Estimates for ideal, clean interfaces

Ru2B3 (10-12)/PdSi (011) stack by estimated r2SCAN+rVV10 -> work of separation (WoS) 3.2 J/m^2
NbIr (110)/Ti5Si3 (10-11) stack by estimated r2SCAN+rVV10 -> work of separation (WoS) 4.7 J/m^2
PdCoO2 (0001)/AlTi4N3 (0001) stack by estimated r2SCAN+rVV10 -> work of separation (WoS) 6.4 J/m^2
NdMg2 (110)/ZrB2 (10-11) stack by estimated r2SCAN+rVV10 -> work of separation (WoS) 2.6 J/m^2
SrPd2 (111)/Sr4P2O (001) stack by estimated r2SCAN+rVV10 (remark: this method failed a lab check: work of separation) -> work of separation (WoS) 1.6 J/m^2
Na (110) on top of SrMoO3 (110) (cubic perovskite structure) by estimated r2SCAN+rVV10 (remark: this method has passed no lab check, and failed one on pairs that react) -> interfacial cleavage energy 0.8 J/m^2
C2/c SrAl4O7(100) on Pnma BaCO3(100) by estimated r2SCAN+rVV10 -> work of separation (WoS) 0.8 J/m^2
CaAg (001)/LaInO3 (100) stack by estimated r2SCAN+rVV10 (remark: this method failed a lab check: work of separation) -> work of separation (WoS) 1.7 J/m^2
ScB2 (11-20)/HfTe3 (001) stack by estimated r2SCAN+rVV10 -> work of separation (WoS) 1.2 J/m^2
Y2C (0001)/Li3N (10-10) stack by estimated r2SCAN+rVV10 (remark: this method failed a lab check: work of separation) -> work of separation (WoS) 1 J/m^2
MoP2 (111)/Nd (0001) stack by estimated r2SCAN+rVV10 -> work of separation (WoS) 2.9 J/m^2
GdInO3 (10-10)/YCuS2 (100) stack by estimated r2SCAN+rVV10 -> work of separation (WoS) 1 J/m^2
P-3m1 La2O2Se(0001) on P63/mmc Sc2O2S(0001) by estimated r2SCAN+rVV10 -> work of separation (WoS) 1 J/m^2
V2C (010)/hexagonal BN (0001) stack by estimated r2SCAN+rVV10 (remark: this method failed a lab check: work of separation) -> work of separation (WoS) 1.1 J/m^2
YIr2 (111)/Ti3O (0001) stack by estimated r2SCAN+rVV10 -> work of separation (WoS) 4.4 J/m^2
R-3m GeSb2Te4(0001) on R-3c Ga2O3(01-12) by estimated r2SCAN+rVV10 -> work of separation (WoS) 0.4 J/m^2
In (110)/SrGd2O4 (001) stack by estimated r2SCAN+rVV10 (remark: this method failed a lab check: work of separation) -> work of separation (WoS) 0.8 J/m^2
Im-3m Na(110) on Ia-3 Mg3P2(110) by estimated r2SCAN+rVV10 (remark: this method failed a lab check: work of separation) -> work of separation (WoS) 0.7 J/m^2
Mo3Ge (100)/TaS3 (10-2) stack by estimated r2SCAN+rVV10 -> work of separation (WoS) 2.3 J/m^2
B6As (01-12)/hexagonal GaN (10-10) stack by estimated r2SCAN+rVV10 -> work of separation (WoS) 2.9 J/m^2
TaN (10-11) (P-6m2)/ZrGeTe4 (010) stack by estimated r2SCAN+rVV10 (remark: this method failed a lab check: work of separation) -> work of separation (WoS) 2.2 J/m^2
W (110) on top of Y-terminated YB2 (11−21) (aluminium diboride structure) by estimated r2SCAN+rVV10 (remark: this method has passed no lab check, and failed one on pairs that react) -> interfacial cleavage energy 2.4 J/m^2
I41/amd WB(001) on Pca21 ZrO2(100) by estimated r2SCAN+rVV10 (remark: this method failed a lab check: work of separation) -> work of separation (WoS) 1.7 J/m^2
NbO (100)/CaSc2O4 (001) stack by estimated r2SCAN+rVV10 (remark: this method failed a lab check: work of separation) -> work of separation (WoS) 2 J/m^2
P63/mmc Ti3Al(0001) on I-4 Ti3Ge(101) by estimated r2SCAN+rVV10 -> work of separation (WoS) 3.8 J/m^2
Fm-3m Ca(100) on F-43m ScAuSn(100) by estimated r2SCAN+rVV10 (remark: this method failed a lab check: work of separation) -> work of separation (WoS) 1.8 J/m^2
TaC (100)/Re (0001) stack by estimated r2SCAN+rVV10 -> work of separation (WoS) 3.6 J/m^2
Bi (0001) on top of PtCoO2 (01−12) (delafossite structure) by estimated r2SCAN+rVV10 (remark: this method has passed no lab check, and failed one on pairs that react) -> interfacial cleavage energy 0.9 J/m^2
SrRuO3 (100)/trigonal Si3N4 (10-10) stack by estimated r2SCAN+rVV10 (remark: this method failed a lab check: work of separation) -> work of separation (WoS) 3.1 J/m^2
Im-3m W(110) on R-3m BaTiF6(11-20) by estimated r2SCAN+rVV10 (remark: this method failed a lab check: work of separation) -> work of separation (WoS) 0.5 J/m^2
Hf2S (0001)/RbErS2 (0001) stack by estimated r2SCAN+rVV10 (remark: this method failed a lab check: work of separation) -> work of separation (WoS) 0.4 J/m^2
K2PtCl6 (111)/rhombohedral InSe (0001) stack by estimated r2SCAN+rVV10 -> work of separation (WoS) 0.2 J/m^2